NaPO$_{3}$ (P$\bar{1}$), substitutional C on the O site / ML-r²SCAN with HSE06 band edges (remark: further charges may be stable) / ε(0/1-) − E$_{v}$ 3.7 eV
crystalline Ta$_{3}$WN$_{4}$–a-Al$_{2}$O$_{3}$ interface, with 2 O/nm² at the interface / ML-DFT-r2SCAN (remark: a learned potential made the glass; this method failed a lab check) / effective gate work function φ$_{m}$,eff 5.5 eV